Rough figures, taken from calculations and perturbed at random.

For a system consisting of interfacial Ge occupying Al or Ga lattice sites in the Al0.25Ga0.75As/GaAs(001) heterostructure (0.78×10¹⁴ per cm²), the approximate r2SCAN energy to transfer the dopant from the GaAs interior to the interface is 0.0 eV.
In the approximate r2SCAN description of N diffusing interstitially in ordered crystalline indium gallium zinc oxide (charge state -1), the upper limit on E_mig for 3D diffusion is about 1.9 eV.
With approximate r2SCAN+rVV10 with HSE06 band edges, the conduction band step from the bottom layer to the top layer for a bilayer with BiBrTe on top of TiNBr is about 0.77 eV.
The approximate HSE06 number for the E_bind for neutral defects (energy released on pairing) of Mg_Si–Si_N in β-trisilicon tetranitride is about 5.96 eV.
For the E_bind for neutral defects (energy released on pairing) of Sc_Al–Y_Al in aluminium nitride, approximate HSE06 yields about 0.00 eV.
The value we adopt for the approximate r2SCAN energy to transfer the dopant from the In0.25Ga0.75N interior to the interface of Bi incorporated on the N sublattice at the In0.25Ga0.75N-on-GaN(0001) interface (0.95×10¹⁴ per cm²) is about 0.07 eV.
Note that the approximate HSE06 metastable double donor level (+1/+2) below Ec for In_Hf–S_O in monoclinic hafnium(IV) oxide (remark: a level of In_Hf–S_O may be missing) is about 3.9 eV.
In approximate r2SCAN+rVV10 with HSE06 band edges, the valence band step from the top layer to the bottom layer associated with a bilayer with BiOCl on top of PtSeTe (remark: this method failed a lab check: barrier for holes) is 3.02 eV.
The table lists the approximate HSE06 energy of the highest-lying transition state in which the impurity atom moves for Na migration by the vacancy mechanism in ZnO (P63mc, wurtzite, on Zn's site, paired with a vacancy of Zn, charge -3) (remark: The guest and the vacancy have formal charges of one sign, so they may repel, and be kept together only by the definition) as about 0.50 eV.
Applied to Sb for Si in plane 3 (site 1, with 4 Si as neighbours) at a contact of amorphous Ti0.62Si0.38 on Si, sample 2, approximate r2SCAN (VASP, relaxed) gives the E_seg relative to the bulk as -0.81 eV.
For the Si0.5Ge0.5/amorphous Ti0.50(Si,Ge)0.50 interface (sample 6) with P in place of Si at site 1 of layer 3 (neighboring atoms: 2 Ge and 2 Si), we find the approximate HSE06 with spin–orbit coupling E_seg relative to the bulk to be -1.33 eV.
[approximate HSE06] The metastable double donor level (+1/+2) above Ev for C on N's site next to Zn on Ga's site in wurtzite GaN (P63mc) is about 1.9 eV.
The approximate r2SCAN functional places the activation energy for diffusion for Zn migration by the vacancy mechanism in Ta (Im-3m, bcc, on Ta's site, paired with a vacancy of Ta) at about 3.31 eV.
With exchange and correlation described by approximate HSE06, the migration energy (Em) for three-dimensional transport for Mg diffusing interstitially in gallium mononitride (charge state +2) is 1.9 eV.
